Please note that all values here are machine-learned estimates of the indicated method's results, not actual calculations or measurements. Some random noise has been added.

Here the relaxed separation work for a film of Cr(110) on Ta₂O₅(111) (B-type pentoxide type) with N impurities at 1.0e15 cm⁻² at the interface (remark: this method failed a lab check: a work of adhesion's change between two substrates) is given by surrogate r2SCAN+rVV10 as about 0.96 J m-2.
In the surrogate DFT-r2SCAN description of Ta(110) on CaF₂(111) (fluorite type) with an amount of B equivalent to 1/4 ML between them (remark: not checked against measurements), the interfacial work of separation (both surfaces relaxed, impurity retained by the one that binds it more strongly) is about 0.7 J m-2.
If surrogate r2SCAN+rVV10 is used for In(101) deposited over Cr at a dose of 1.2e15 cm^-2 on NiSi(011) (MnP type) (remark: this method has passed no lab check, and failed one on pairs that react), the resulting work of separation after relaxation is 2.8 J m-2.
According to surrogate r2SCAN+rVV10, the work of adhesion (energy per area to part the interface into relaxed surfaces, leaving the impurity where the energy is lower) for the Sb(0001)/Al₂O₃(100) (β-gallia structure) junction incorporating 8.2 atoms of F per square nanometre (remark: this method failed a lab check: a work of adhesion's change between two substrates) equals about 0.33 J m-2.
The surrogate DFT-r2SCAN number for the work of separation (relaxed, with the impurity staying on whichever surface gives the lower energy) of the Bi(0001)/NiGe(011) (MnP type) junction incorporating 7.0 S atoms per square nanometre (remark: not checked against measurements) is about 0.19 J m-2.
The entry for the Cr(110)/ZnO(101̄0) (wurtzite type) boundary decorated with an amount of H equivalent to 3/4 ML (remark: not checked against measurements) records the surrogate DFT-r2SCAN interfacial work of separation as 1.0 J m-2.
The work of separation (relaxed, with the impurity staying on whichever surface gives the lower energy) obtained with surrogate DFT-r2SCAN for Cd(0001)/HfO₂(001) (baddeleyite structure) with 1.3e15 atoms/cm² of F between film and substrate (remark: not checked against measurements) is about 1.4 J m-2.
As for the Ag(111)/N-terminated Ta₂N(112̄1) (ε-Fe2N type) stack with 1.2e15 atoms/cm² of Cl between the layers (remark: this method has passed no lab check, and failed one on pairs that react), the relaxed work of separation (impurity left on the energetically preferred surface) with surrogate r2SCAN+rVV10 comes out at about 1.6 J m-2.
Surrogate DFT-r2SCAN puts the relaxed film-substrate work of separation for the Pb(001)/Al-terminated Ti₂AlN(0001) (211 MAX type) interface after the addition of a sheet density of 5.4e14 Cl atoms per cm² (remark: not checked against measurements) at 0.3 J m-2.
In the surrogate DFT-r2SCAN description of the Pd(111)/ZrO₂(210) (polar orthorhombic hafnia structure) junction incorporating F impurities at 3.4e14 cm⁻² (remark: not checked against measurements), the work of separation after relaxation is about 0.9 J m-2.
For Ni₂B(112) (CuAl2 type) covered first with 1/3 ML of N and then with Ag(111) (remark: not checked against measurements), surrogate DFT-r2SCAN gives the work of separation (relaxed, with the impurity staying on whichever surface gives the lower energy) as 1.3 J m-2.
According to surrogate DFT-r2SCAN, the relaxed work of separation for TiN(001) in contact with NaCl(001) (rock salt type) across an interface containing 5.2 atoms of F per square nanometre (remark: not checked against measurements) equals 0.4 J m-2.
Based on surrogate DFT-r2SCAN, the relaxed interfacial work of separation for Pb(001) on Mo₂C(111) (ζ-Fe2N type) with 4.1e14 C atoms per square centimetre where the two meet (remark: not checked against measurements) is estimated at 1.21 J m-2.
The value we adopt for the surrogate DFT-r2SCAN relaxed work of adhesion of a layer of Ag(111) on a substrate of Mo-terminated Mo₂B(001) (CuAl2 type) with a sheet density of 8.7e14 C atoms per cm² sandwiched between them (remark: not checked against measurements) is 1.6 J m-2.
Property: work of separation after relaxation; system: the In(101)/B-terminated TaB₂(0001) (aluminium diboride type) interface after the addition of Cr at an areal density of 12.1 nm^-2 (remark: this method has passed no lab check, and failed one on pairs that react); surrogate r2SCAN+rVV10 value: 3.15 J m-2.
Applied to an interface holding 3.4e14 atoms/cm² of N between Os(0001) and CaF₂(111) (fluorite type) (remark: not checked against measurements), surrogate DFT-r2SCAN gives the relaxed separation energy per unit area as 0.25 J m-2.
